Estimated by a model fitted to DFT

Q: What does ML-estimated HSE06 give for aluminum-site zirconium paired with nickel in an interstitial position in cubic aluminium arsenide (remark: shallow levels aren't counted)?
A: The trap level Et − Ev (0/-1) is 1.98 eV.

Task: estimate the ML-estimated HSE06 result for Y on Hf's site next to interstitial Ni in monoclinic HfO2 in P21/c (remark: shallow levels aren't counted).
Answer: trap level Et − Ev (+1/0) 2.49 eV

Q: What does ML-HSE06 give for nitrogen-site fluorine paired with chromium in an interstitial position in wurtzite gallium mononitride in P6_3mc, no. 186 (remark: shallow levels aren't counted)?
A: The trap level Et − Ev (+1/0) is 2.63 eV.

Task: estimate the ML-HSE06 result for Hf on Sr's site next to a vacancy of Sr in tetragonal SrTiO3 in I4/mcm (remark: shallow levels aren't counted).
Answer: trap level Et − Ev (+2/0) 0.6 eV

Q: What does ML-predicted HSE06 give for silicon-site magnesium paired with silicon-site tin in β-trisilicon tetranitride in P6_3/m, no. 176 (remark: shallow levels aren't counted)?
A: The trap level Et − Ev (+1/0) is 0.07 eV.

Task: estimate the surrogate HSE06 result for Si on B's site next to W on B's site in h-BN in P63/mmc (remark: shallow levels aren't counted).
Answer: trap level Et − Ev (0/-1) 4.39 eV

Q: What does ML-estimated HSE06 give for Cl on Si's site next to S on C's site in 3C-SiC in F-43m (remark: shallow levels aren't counted)?
A: The trap level Et − Ev (+2/+1) is 1.13 eV.

Task: estimate the estimated HSE06 result for substitutional lutetium paired with substitutional zinc in diamond cubic elemental silicon in Fd-3m, no. 227 (remark: shallow levels aren't counted).
Answer: trap level Et − Ev (+1/0) 0.24 eV

Q: What does ML-estimated HSE06 give for oxygen-site carbon paired with zinc-site molybdenum in wurtzite zinc monoxide (remark: shallow levels aren't counted)?
A: The trap level Et − Ev (+2/+1) is 1.64 eV.

Task: estimate the surrogate HSE06 result for cerium-site molybdenum paired with hydrogen in an interstitial position in ceria (ceric oxide) in Fm-3m, no. 225 (remark: shallow levels aren't counted).
Answer: trap level Et − Ev (0/-1) 3.18 eV

Task: estimate the ML-HSE06 result for aluminum-site iron paired with nitrogen-site sulfur in wurtzite aluminium nitride in P6_3mc, no. 186 (remark: shallow levels aren't counted).
Answer: trap level Et − Ev (+1/0) 2.45 eV

Q: What does estimated HSE06 give for silicon-site boron paired with silicon-site strontium in alpha-quartz silicon(IV) oxide (remark: shallow levels aren't counted)?
A: The trap level Et − Ev (0/-1) is 2.49 eV.

Task: estimate the ML-estimated HSE06 result for oxygen-site gallium paired with copper in an interstitial position in cubic scandium sesquioxide (remark: shallow levels aren't counted).
Answer: trap level Et − Ev (+6/+4) 1.68 eV

Q: What does surrogate HSE06 give for lanthanum-site titanium paired with hydrogen in an interstitial position in A-type lanthanum sesquioxide (remark: shallow levels aren't counted)?
A: The trap level Et − Ev (+2/0) is 3.25 eV.

Task: estimate the estimated HSE06 result for zirconium-site yttrium paired with nickel in an interstitial position in m-zirconium(IV) oxide (remark: shallow levels aren't counted).
Answer: trap level Et − Ev (-1/-2) 5.15 eV

Task: estimate the surrogate HSE06 result for gallium-site magnesium paired with carbon in an interstitial position in zincblende gallium(III) antimonide (remark: shallow levels aren't counted).
Answer: trap level Et − Ev (+1/-1) 0.27 eV

Q: What does ML-estimated HSE06 give for titanium-site lanthanum paired with cobalt in an interstitial position in anatase titanium(IV) oxide in I4_1/amd, no. 141 (remark: shallow levels aren't counted)?
A: The trap level Et − Ev (+2/+1) is 1.54 eV.

Task: estimate the ML-estimated HSE06 result for oxygen-site sulfur paired with beryllium-site tantalum in wurtzite beryllium monoxide in P6_3mc, no. 186 (remark: shallow levels aren't counted).
Answer: trap level Et − Ev (0/-1) 7.42 eV

Task: estimate the surrogate HSE06 result for Mo on Al's site next to Se on O's site in alpha-Al2O3 in R-3c (remark: shallow levels aren't counted).
Answer: trap level Et − Ev (-1/-2) 7.42 eV

Q: What does ML-estimated HSE06 give for magnesium-site iron paired with magnesium-site titanium in rocksalt magnesium monoxide (remark: shallow levels aren't counted)?
A: The trap level Et − Ev (+2/+1) is 3.09 eV.

Q: What does ML-estimated HSE06 give for oxygen-site nitrogen paired with germanium-site sodium in alpha-quartz germanium(IV) oxide (remark: shallow levels aren't counted)?
A: The trap level Et − Ev (+1/0) is 1.89 eV.

Q: What does ML-predicted HSE06 give for hafnium-site beryllium paired with chromium in an interstitial position in ordered Hf0.5Zr0.5O2 in Pc, no. 7 (atomically ordered alloy) (remark: shallow levels aren't counted)?
A: The trap level Et − Ev (+2/+1) is 1.71 eV.

Task: estimate the surrogate HSE06 result for calcium-site indium paired with fluorine-site nitrogen in α-calcium difluoride (remark: shallow levels aren't counted).
Answer: trap level Et − Ev (-1/-3) 9.04 eV

Task: estimate the ML-estimated HSE06 result for nitrogen-site fluorine paired with silicon-site magnesium in sinoite (disilicon dinitride oxide) (remark: shallow levels aren't counted).
Answer: trap level Et − Ev (+1/0) 1.04 eV

Task: estimate the ML-predicted HSE06 result for Mn on In's site next to Sn on In's site in zinc-blende InP in F-43m (remark: shallow levels aren't counted).
Answer: trap level Et − Ev (+1/0) 0.25 eV

Q: What does ML-predicted HSE06 give for silicon-site oxygen paired with nitrogen in an interstitial position in zincblende Si0.5Ge0.5 (atomically ordered alloy) (remark: shallow levels aren't counted)?
A: The trap level Et − Ev (0/-1) is 0.87 eV.

Task: estimate the ML-estimated HSE06 result for silicon-site silver paired with hafnium-site titanium in zircon-type hafnium(IV) silicate (remark: shallow levels aren't counted).
Answer: trap level Et − Ev (0/-1) 1.34 eV

Q: What does ML-estimated HSE06 give for Ag on Ge's site next to interstitial K in diamond-cubic Ge in Fd-3m (remark: shallow levels aren't counted)?
A: The trap level Et − Ev (0/-1) is 0.33 eV.

Q: What does ML-estimated HSE06 give for selenium-site carbon paired with vanadium in an interstitial position in 2H-tungsten(IV) selenide in P6_3/mmc, no. 194 (remark: shallow levels aren't counted)?
A: The trap level Et − Ev (+1/0) is 0.62 eV.

Task: estimate the ML-estimated HSE06 result for substitutional phosphorus paired with hydrogen in an interstitial position in cubic diamond (carbon) (remark: shallow levels aren't counted).
Answer: trap level Et − Ev (+2/+1) 0.53 eV

Q: What does surrogate HSE06 give for gallium-site beryllium paired with chlorine in an interstitial position in zincblende gallium monoarsenide (remark: shallow levels aren't counted)?
A: The trap level Et − Ev (0/-1) is 1.09 eV.

Task: estimate the ML-HSE06 result for tin-site niobium paired with oxygen-site selenium in rutile tin(IV) oxide (remark: shallow levels aren't counted).
Answer: trap level Et − Ev (+3/+1) 0.76 eV